chalcopyrite CaGeN$_{2}$(001) with a cubic AuZn(110) overlayer | ML-r²SCAN+rVV10 with HSE06 band edges (remark: this method failed a lab check) | n-type Schottky barrier height: 2.55 eV
Pm-3m BaMoO3(110) on F-43m BeSe(110) | ML-r²SCAN+rVV10 with HSE06 band edges (remark: this method failed a lab check) | n-type Schottky barrier height: 1.85 eV
rhombohedral GeTe(11-20) with a trigonal ZrTe$_{2}$(0001) overlayer | ML-r²SCAN+rVV10 with HSE06 band edges (remark: this method failed a lab check) | n-type Schottky barrier height: 0.79 eV
rock-salt CdO(100) with a trigonal PtSe$_{2}$(0001) overlayer | ML-r²SCAN+rVV10 with HSE06 band edges (remark: this method failed a lab check) | n-type Schottky barrier height: -0.11 eV
tetragonal MgF$_{2}$(110) with a B2 TbMg(110) overlayer | ML-r²SCAN+rVV10 with HSE06 band edges (remark: this method failed a lab check; 4f levels left out) | n-type Schottky barrier height: 2.01 eV
tetragonal Ba$_{2}$ZnN$_{2}$(001) with a tetragonal Mo$_{3}$B$_{2}$(100) overlayer | ML-r²SCAN+rVV10 with HSE06 band edges (remark: this method failed a lab check) | n-type Schottky barrier height: 0.26 eV
P63/mcm Sc5Ge3(0001) on P4mm PbTiO3(100) | ML-r²SCAN+rVV10 with HSE06 band edges (remark: this method failed a lab check) | n-type Schottky barrier height: 0.23 eV
P4/nmm PaAs2(001) on P4mm PbTiO3(100) | ML-r²SCAN+rVV10 with HSE06 band edges (remark: this method failed a lab check) | n-type Schottky barrier height: 1.00 eV
orthorhombic CaTiO$_{3}$(010) with an orthorhombic RuB$_{2}$(110) overlayer | ML-r²SCAN+rVV10 with HSE06 band edges (remark: this method failed a lab check) | n-type Schottky barrier height: 0.49 eV
delafossite CuBO$_{2}$(01-12) with a cubic SrPd$_{2}$(110) overlayer | ML-r²SCAN+rVV10 with HSE06 band edges (remark: this method failed a lab check) | n-type Schottky barrier height: 1.38 eV
zinc-blende ZnTe(110) with a hexagonal V$_{2}$AlC(0001) overlayer | ML-r²SCAN+rVV10 with HSE06 band edges (remark: this method failed a lab check) | n-type Schottky barrier height: 0.58 eV
cubic SrO(100) with a cubic LiZn(111) overlayer, fit 2 | ML-r²SCAN+rVV10 with HSE06 band edges (remark: this method failed a lab check) | n-type Schottky barrier height: 1.46 eV
tetragonal Sm$_{2}$O$_{2}$Te(103) with a TiSi$_{2}$(010) (Cmcm) overlayer | ML-r²SCAN+rVV10 with HSE06 band edges (remark: this method failed a lab check; 4f levels left out) | n-type Schottky barrier height: 0.45 eV
orthorhombic BaH$_{2}$(100) with a tetragonal NbAs(001) overlayer | ML-r²SCAN+rVV10 with HSE06 band edges (remark: this method failed a lab check) | n-type Schottky barrier height: 1.13 eV
tetragonal InGaP$_{2}$(112) [zincblende (110)] with a cubic RuAl(110) overlayer | ML-r²SCAN+rVV10 with HSE06 band edges (remark: this method failed a lab check) | n-type Schottky barrier height: 0.68 eV
rhombohedral Al$_{2}$O$_{3}$(0001) with a TiSi$_{2}$(001) (Fddd) overlayer | ML-r²SCAN+rVV10 with HSE06 band edges (remark: this method failed a lab check) | n-type Schottky barrier height: 4.08 eV